La3Mg7AlGa4Au7 (Imm2, #44) by ML-r2SCAN meta-GGA → absorptive part ε_2 of the complex permittivity for 633 nm light 15.6
ZrCaPd2 (Fm-3m, #225) by ML-r2SCAN meta-GGA → absorptive part ε_2 of the complex permittivity for 633 nm light 9.2
Sr2Mg3Mn3Ni2As4Pt4 (Pmm2) by ML-r2SCAN meta-GGA → absorptive part ε_2 of the complex permittivity for 633 nm light 15.3
Sc2Pd5Au (Pbam) by ML-r2SCAN meta-GGA → absorptive part ε_2 of the complex permittivity for 633 nm light 36.2
ErZrAl2Si3 (F-43m) by ML-r2SCAN meta-GGA → absorptive part ε_2 of the complex permittivity for 633 nm light 18.9
Pt2AlTe6 (P-31m, #162) by ML-r2SCAN meta-GGA → absorptive part ε_2 of the complex permittivity for 633 nm light 24.2
PdCu6Ga (P-6m2, #187) by ML-r2SCAN meta-GGA → absorptive part ε_2 of the complex permittivity for 633 nm light 14.8
Y5Si2Sb (I4/mcm, #140) by ML-r2SCAN meta-GGA → absorptive part ε_2 of the complex permittivity for 633 nm light 13.9
Ca5F6 (C2/m, #12) by ML-r2SCAN meta-GGA → absorptive part ε_2 of the complex permittivity for 633 nm light 2.0
Ti3MoPd (Cmcm, #63) by ML-r2SCAN meta-GGA → absorptive part ε_2 of the complex permittivity for 633 nm light 34.4
Sc4PdZn2In (R-3m, #166) by ML-r2SCAN meta-GGA → absorptive part ε_2 of the complex permittivity for 633 nm light 14.5
TiTa2Ir9 (I4/mmm, #139) by ML-r2SCAN meta-GGA → absorptive part ε_2 of the complex permittivity for 633 nm light 27.7
Sr2Al3Ga3Cu2 (I4mm, #107) by ML-r2SCAN meta-GGA → absorptive part ε_2 of the complex permittivity for 633 nm light 19.8
Sr3Pd3Zn (Cmcm, #63) by ML-r2SCAN meta-GGA → absorptive part ε_2 of the complex permittivity for 633 nm light 10.0
TiNbIn5Fe5 (R32, #155) by ML-r2SCAN meta-GGA → absorptive part ε_2 of the complex permittivity for 633 nm light 23.1
Ti2TaLi (P4/mmm) by ML-r2SCAN meta-GGA → absorptive part ε_2 of the complex permittivity for 633 nm light 20.1
Pd2Al3 (I4/mmm, #139) by ML-r2SCAN meta-GGA → absorptive part ε_2 of the complex permittivity for 633 nm light 18.4
CrRu3 (P-6m2, #187) by ML-r2SCAN meta-GGA → absorptive part ε_2 of the complex permittivity for 633 nm light 47.2
Pd2InSn2 (Pmmn, #59) by ML-r2SCAN meta-GGA → absorptive part ε_2 of the complex permittivity for 633 nm light 25.3
Bi8Se9 (I4cm, #108) by ML-r²SCAN+rVV10 → absorptive part ε_2 of the complex permittivity for 633 nm light 20.0
CaPd2PtGa (P4/nmm) by ML-r2SCAN meta-GGA → absorptive part ε_2 of the complex permittivity for 633 nm light 19.5
Ir2SnNb (Pmc21) by ML-r2SCAN meta-GGA → absorptive part ε_2 of the complex permittivity for 633 nm light 25.1
HfTiRhPd (F-43m, #216) by ML-r2SCAN meta-GGA → absorptive part ε_2 of the complex permittivity for 633 nm light 8.3
Co4IrGa8 (P4/mmm) by ML-r2SCAN meta-GGA → absorptive part ε_2 of the complex permittivity for 633 nm light 14.3
Mg2Pd2InCa (Pmc2_1, #26) by ML-r2SCAN meta-GGA → absorptive part ε_2 of the complex permittivity for 633 nm light 11.6
Ru5Rh (Cm) by ML-r2SCAN meta-GGA → absorptive part ε_2 of the complex permittivity for 633 nm light 52.1
Rb3NaCd2F9 (P-3m1, #164) by ML-r2SCAN meta-GGA → absorptive part ε_2 of the complex permittivity for 633 nm light 0.5
KCo2Te2 (I4/mmm, #139) by ML-r2SCAN meta-GGA → absorptive part ε_2 of the complex permittivity for 633 nm light 7.6
Ru5Ag (Cm) by ML-r2SCAN meta-GGA → absorptive part ε_2 of the complex permittivity for 633 nm light 47.0
Sr3Mg2In9 (Immm, #71) by ML-r2SCAN meta-GGA → absorptive part ε_2 of the complex permittivity for 633 nm light 28.4
Sn (R-3m, #166) by ML-r2SCAN meta-GGA → absorptive part ε_2 of the complex permittivity for 633 nm light 28.4
Ti6Sb2N (C2/m, #12) by ML-r2SCAN meta-GGA → absorptive part ε_2 of the complex permittivity for 633 nm light 20.0